ML estimates for materials that may not exist (not simulated directly).

Within ML-r2SCAN+U shifted to the HSE06 gap, Mn2ZrSnO6 (R3) is found to have an ordinary index n_o at 589 nm (E ⊥ c) of 2.07.
NaAl4I5 (I4/m) was studied in ML-r2SCAN+rVV10 shifted to the HSE06 gap, where its ordinary index n_o at 589 nm (E ⊥ c) equals 2.75.
Within ML-r2SCAN shifted to the HSE06 gap, LaCuO2 (P6_3/mmc) is found to have an ordinary index n_o at 589 nm (E ⊥ c) of 2.15.
Within ML-r2SCAN shifted to the HSE06 gap, YCu2InO4 (P-3m1) is found to have an ordinary index n_o at 589 nm (E ⊥ c) of 2.23.
CsPrNb2O7 (P4/mmm) was studied in ML-r2SCAN+U shifted to the HSE06 gap, where its ordinary index n_o at 589 nm (E ⊥ c) equals 2.06.
Within ML-r2SCAN shifted to the HSE06 gap, Zn2BaU2O7 (I4/mmm) is found to have an ordinary index n_o at 589 nm (E ⊥ c) of 2.15.
Within ML-r2SCAN+U shifted to the HSE06 gap, TiGeMoO6 (P-31c) is found to have an ordinary index n_o at 589 nm (E ⊥ c) of 2.59.
Fr3TaF8 (I-42m) was studied in ML-r2SCAN shifted to the HSE06 gap, where its ordinary index n_o at 589 nm (E ⊥ c) equals 1.55.
BiAsO4 (I-4) was studied in ML-r2SCAN shifted to the HSE06 gap, where its ordinary index n_o at 589 nm (E ⊥ c) equals 2.02.
Within ML-r2SCAN+rVV10 shifted to the HSE06 gap, Cs2(As3)Br (P4/mbm) is found to have an ordinary index n_o at 589 nm (E ⊥ c) of 2.79.
Within ML-r2SCAN+rVV10 shifted to the HSE06 gap, AgCl3 (R-3m) is found to have an ordinary index n_o at 589 nm (E ⊥ c) of 2.22.
Within ML-r2SCAN shifted to the HSE06 gap, FrRbH2Cl4 (I4/mcm) is found to have an ordinary index n_o at 589 nm (E ⊥ c) of 1.64.
RbCs2NpCl6 (R3) was studied in ML-r2SCAN+rVV10 shifted to the HSE06 gap, where its ordinary index n_o at 589 nm (E ⊥ c) equals 1.62.
Within ML-r2SCAN shifted to the HSE06 gap, K4ZnU3N8 (R-3m) is found to have an ordinary index n_o at 589 nm (E ⊥ c) of 2.86.
GdYAg2O2Se2 (P4mm) was studied in ML-r2SCAN shifted to the HSE06 gap, where its ordinary index n_o at 589 nm (E ⊥ c) equals 2.83.
Within ML-r2SCAN+rVV10 shifted to the HSE06 gap, CsK2HTe (P4/mmm) is found to have an ordinary index n_o at 589 nm (E ⊥ c) of 2.05.
K4OF2 (I4/mmm) was studied in ML-r2SCAN+rVV10 shifted to the HSE06 gap, where its ordinary index n_o at 589 nm (E ⊥ c) equals 1.54.
NdIO4 (I4_1/a) was studied in ML-r2SCAN shifted to the HSE06 gap, where its ordinary index n_o at 589 nm (E ⊥ c) equals 2.12.
GeSe2F (P3m1) was studied in ML-r2SCAN shifted to the HSE06 gap with spin–orbit coupling, where its ordinary index n_o at 589 nm (E ⊥ c) equals 2.95.
Tl2GeBe2F8 (R-3m) was studied in ML-r2SCAN+rVV10 shifted to the HSE06 gap, where its ordinary index n_o at 589 nm (E ⊥ c) equals 1.77.
BaBPO5 (P3_121) was studied in ML-r2SCAN shifted to the HSE06 gap, where its ordinary index n_o at 589 nm (E ⊥ c) equals 1.66.
Within ML-r2SCAN+U shifted to the HSE06 gap, Ca3MnTa2O9 (P-3m1) is found to have an ordinary index n_o at 589 nm (E ⊥ c) of 2.10.
Be4O3Se (P-4m2) was studied in ML-r2SCAN shifted to the HSE06 gap, where its ordinary index n_o at 589 nm (E ⊥ c) equals 1.99.
Within ML-r2SCAN shifted to the HSE06 gap, Ba2HfTiB4O12 (R-3c) is found to have an ordinary index n_o at 589 nm (E ⊥ c) of 1.87.